To the reader: each result here is what a machine-learned model estimates the named functional would give, not a calculation or measurement. Some random noise has been added.

This section concerns a defect pair in SiGe, ordered as zinc blende (the real alloy is random) with a single Y atom replacing Ge next to one Au atom in place of a host Ge atom, whose complex binding energy (sum of the two neutral formation energies minus that of the neutral pair) in ML-predicted HSE06 is about 0.9 eV.
In the ML-predicted HSE06 description of the nearest-neighbour pair of Li substituting for Si and the Ag interstitial in SiGe, ordered as zinc blende (the real alloy is random) (remark: all defects neutral), the defect-defect binding energy is 3.08 eV.
The predicted pair binding energy for the W interstitial next to a single H interstitial in Si (remark: all defects neutral), using ML-predicted HSE06, is 1.12 eV.
ML-predicted HSE06 puts the binding energy (neutral pair relative to its separate neutral parts, positive if bound) for S occupying one Ge site directly beside Ti substituting for Ge in Ge at about 1.8 eV.
With exchange and correlation described by ML-predicted HSE06, the interstitial-to-cluster binding energy for interstitial Mn held at a complex of one vacancy and four N on adjoining lattice sites in germanium (remark: all defects neutral) is 1.5 eV.
Within ML-predicted HSE06, the pair binding energy (neutral charge states, negative if unbound) for the Ru-on-Si substitution as a nearest neighbour of substitutional Sc in Si comes to about 1.65 eV.
With the ML-predicted HSE06 functional, the neutral-state binding energy for Zn at an interstitial site as a nearest neighbour of an extra Na atom between lattice sites in silicon works out to 0.9 eV.
With exchange and correlation described by ML-predicted HSE06, the attachment energy (one extra neutral interstitial joining a neutral cluster, positive if bound) for an interstitial Cu atom added to a monovacancy with four Al substituted in its first shell in Si is 1.99 eV.
In ML-predicted HSE06, the incremental interstitial binding energy associated with one Ti atom in an interstitial position trapped by the Sn4V cluster in Si (remark: all defects neutral) is about 1.69 eV.
The ML-predicted HSE06 result for the capture energy (drop in energy on adding one neutral interstitial to the neutral cluster) of the Se2V cluster in Ge with the Mn_i defect attached is 2.7 eV.
As for Cu at an interstitial site bound to a complex of one vacancy and three Bi on adjoining lattice sites in Ge (remark: all defects neutral), the incremental interstitial binding energy with ML-predicted HSE06 comes out at 1.76 eV.
The attachment energy (one extra neutral interstitial joining a neutral cluster, positive if bound) that ML-predicted HSE06 assigns to the defect in silicon made by adding the Fe_i defect to the dopant-decorated vacancy Sb2V is 2.8 eV.
Within ML-predicted HSE06, the neutral-pair binding energy (positive when the pair is more stable than its separate neutral parts) for the nearest-neighbour configuration of Ni at a site normally held by Si and the vanadium interstitial in SiGe, ordered as zinc blende (the real alloy is random) comes to 2.1 eV.
The ML-predicted HSE06 prediction for the interstitial trapping energy of an interstitial Mn atom attached to the B2V complex in silicon (remark: all defects neutral) is 3.5 eV.
In the ML-predicted HSE06 description of Si (Fd-3m) containing a single O interstitial attached to a vacancy decorated with four Sn on adjacent substitutional sites, the incremental binding energy (separate cluster and interstitial minus the combined complex, all neutral) is 0.5 eV.
For a system consisting of one Ta atom in an interstitial position held at the Se4V complex in Si, the ML-predicted HSE06 sequential binding energy (energy with which the preformed neutral cluster holds one further neutral interstitial) is 0.61 eV.
Modelling a single Zn interstitial and substitutional Mn on the Ge site on neighbouring sites in Ge with ML-predicted HSE06, one finds that the association energy (energy released on pairing, with all species neutral) is 2.1 eV.
Entry for the 1NN complex of the Pd_Si substitutional defect with Ag occupying one Ge site in SiGe: ML-predicted HSE06 binding energy (separated minus paired, all defects neutral) = about 0.81 eV.
